{"formula": "BiGaLi4O6", "sg": "C2, monoclinic", "xc": "ML-r2SCAN meta-GGA", "me* [m0]": 0.61}
{"formula": "HgLu2O6Si", "sg": "P31c, trigonal", "xc": "ML-r2SCAN meta-GGA", "electronic dielectric permittivity εel (r2SCAN meta-GGA)": 4.05}
{"formula": "LiPd (0001) deposited on Au (110)", "xc": "ML-r²SCAN+rVV10", "remark": "this method failed a lab check", "interfacial work of separation [J m-2]": 2.90}
{"formula": "PaNi", "sg": "P21/m", "case": "(10-1) surface", "xc": "ML-r²SCAN+rVV10", "E_vac − EF [eV]": 3.38}
{"formula": "Ni (111) on a TiSi2 (010) (C54 structure) substrate", "xc": "ML-r²SCAN+rVV10", "remark": "this method failed a lab check", "interfacial work of separation [J m-2]": 4.13}
{"formula": "Co7FeLa16Ni8", "sg": "Pmma, orthorhombic", "xc": "ML-r2SCAN meta-GGA", "plasma energy [eV]": 1.78}
{"formula": "V6Cr2Al", "sg": "C2/m", "xc": "ML-r2SCAN meta-GGA", "predicted band gap [eV]": 0.00}
{"formula": "fcc W", "case": "vanadium dissolved at low concentration", "xc": "ML-r2SCAN meta-GGA", "solution enthalpy referenced to the pure solute element [eV]": -0.33}
{"formula": "Y4GeSeS2", "sg": "P2/m", "xc": "ML-r2SCAN meta-GGA", "plasma energy [eV]": 4.15}
{"formula": "non-crystalline Si0.35C0.45N0.15O0.05 (density 2.592 g/cm³)", "xc": "ML-r²SCAN+rVV10", "remark": "a learned potential made the glass", "Young's modulus [GPa]": 210}
{"formula": "rhombohedral Ga2O3 (01-12) deposited on cubic ZrO2 (110)", "xc": "ML-r²SCAN+rVV10", "remark": "this method failed a lab check", "interfacial work of separation [J m-2]": 2.01}
{"formula": "film of RuB2 (100) on Bi12GeO20 (110)", "xc": "ML-r²SCAN+rVV10 with HSE06 band edges", "remark": "this method failed a lab check", "electron Schottky barrier [eV]": 1.20}
{"formula": "Ge2Sb7Ti4V6", "sg": "R-3m, rhombohedral", "xc": "ML-r2SCAN meta-GGA", "formation enthalpy [eV atom⁻¹]": -0.41}
{"formula": "Ag7F24Yb", "sg": "P6_122, hexagonal", "xc": "ML-HSE06 hybrid DFT", "ε∞": 3.10}
{"formula": "Ir(001) on SrO-ended SrTiO3(001) (cubic perovskite structure)", "xc": "ML-r²SCAN+rVV10 with HSE06 band edges", "electron Schottky barrier [eV]": 1.02}
{"formula": "film of Mg (0001) on KI (110)", "xc": "ML-r²SCAN+rVV10 with HSE06 band edges", "remark": "this method failed a lab check", "electron Schottky barrier [eV]": 1.79}
{"formula": "Ge5Mg2N8", "sg": "Cc, monoclinic", "xc": "ML-r2SCAN meta-GGA", "ε∞": 4.78}
{"formula": "BiInLa3Rh2Sn2", "sg": "Amm2, orthorhombic", "xc": "ML-r2SCAN meta-GGA", "formation enthalpy [eV atom⁻¹]": -0.87}
{"formula": "InLiMg6Se8", "sg": "Imm2, orthorhombic", "xc": "ML-r²SCAN+rVV10", "shear modulus G [GPa]": 17.5}
{"formula": "SrCaSc4O8", "sg": "Pnma", "case": "at 300 K", "xc": "ML-r2SCAN meta-GGA", "lattice thermal conductivity κ_pure of isotopically pure material [W m⁻¹ K⁻¹]": 5.0}
{"formula": "Bi3Pd5Sc2", "sg": "Pm, monoclinic", "xc": "ML-r2SCAN meta-GGA", "formation enthalpy [eV atom⁻¹]": -0.59}
{"formula": "CdInIr2PS4Sn3", "sg": "R3m, rhombohedral", "case": "300 K", "xc": "ML-r2SCAN meta-GGA", "lattice thermal conductivity κ_pure of isotopically pure material [W m⁻¹ K⁻¹]": 5.4}
{"formula": "Lu2PdSi3", "sg": "C222_1, orthorhombic", "xc": "ML-r2SCAN meta-GGA", "plasma energy [eV]": 2.99}
{"formula": "CePdF6", "sg": "R-3", "xc": "ML-HSE06 hybrid DFT", "ε∞": 2.73}